| crystal | theory | remark | ideal work of separation (W_sep) [J/m2] |
|---|---|---|---|
| Im-3m Li(110) on Cmcm Nb2B3(111), fit 2 | ML-r2SCAN+rVV10 | this method failed a lab check | 2.26 |
| orthorhombic CsO (011) deposited on orthorhombic Pb2OClF (001), lattice match 2 | ML-r2SCAN+rVV10 | this method failed a lab check | 0.27 |
| tetragonal Sn (110) deposited on hexagonal SrAgP (0001) | ML-r2SCAN+rVV10 | this method failed a lab check | 1.15 |
| orthorhombic NdGaO3 (001) deposited on cubic CdS (110) | ML-r2SCAN+rVV10 | this method failed a lab check | 1.03 |
| trigonal CaCd2As2 (0001) deposited on tetragonal SnO2 (100) | ML-r2SCAN+rVV10 | this method failed a lab check | 0.67 |
| Im-3m Na(110) on Cmcm ScGe2(010) | ML-r2SCAN+rVV10 | this method failed a lab check | 1.56 |
| cubic LaMg2 (100) deposited on orthorhombic BaAu2P4 (011) | ML-r2SCAN+rVV10 | this method failed a lab check | 2.34 |
| cubic ZrRu (100) deposited on antifluorite K2S (111) | ML-r2SCAN+rVV10 | this method failed a lab check | 0.82 |
| orthorhombic Sr2Nb2O7 (010) deposited on cubic AgBr (100) | ML-r2SCAN+rVV10 | this method failed a lab check | 0.54 |
| hexagonal C (0001) deposited on cubic CdSe (110) | ML-r2SCAN+rVV10 | this method failed a lab check | 0.23 |
| hexagonal Zn (0001) deposited on trigonal SrMg2N2 (0001) | ML-r2SCAN+rVV10 | this method failed a lab check | 1.02 |
| cubic BaF2 (111) deposited on monoclinic Ga2S3 (010) | ML-r2SCAN+rVV10 | this method failed a lab check | 0.64 |
| delafossite PtCoO2 (0001) deposited on cubic CdTe (110) | ML-r2SCAN+rVV10 | this method failed a lab check | 2.61 |
| trigonal Ti6O (0001) deposited on cubic TmAu (100) | ML-r2SCAN+rVV10 | this method failed a lab check | 3.39 |
| c-BN (100) deposited on rock-salt KF (100) | ML-r2SCAN+rVV10 | this method failed a lab check | 0.90 |
| rhombohedral RbNdS2 (10-14) deposited on hexagonal GaN (11-20), lattice match 2 | ML-r2SCAN+rVV10 | this method failed a lab check | 0.91 |
| rhombohedral BaGeF6 (01-12) deposited on hexagonal Tm (0001) | ML-r2SCAN+rVV10 | this method failed a lab check | 2.67 |
| Fd-3m LaNi2(100) on R-3m Bi4Se3(0001) | ML-r2SCAN+rVV10 | this method failed a lab check | 2.25 |
| P2/c InTaO4(110) on P63/mmc MoSe2(0001) | ML-r2SCAN+rVV10 | this method failed a lab check | 0.37 |
| rhombohedral BaTiO3 (11-20) deposited on tetragonal BaNb4O6 (001) | ML-r2SCAN+rVV10 | this method failed a lab check | 1.27 |
| tetragonal Nb3B2 (111) deposited on hexagonal Ti2AlC (0001) | ML-r2SCAN+rVV10 | this method failed a lab check | 4.67 |
| rhombohedral Sb (01-15) deposited on tetragonal MnIr (101) | ML-r2SCAN+rVV10 | this method failed a lab check | 2.01 |
| monoclinic TaAs2 (10-1) deposited on trigonal Ti6O (0001) | ML-r2SCAN+rVV10 | this method failed a lab check | 3.44 |
| CaS3 (100) [P-42_1m] deposited on cubic TiN (100) | ML-r2SCAN+rVV10 | this method failed a lab check | 0.94 |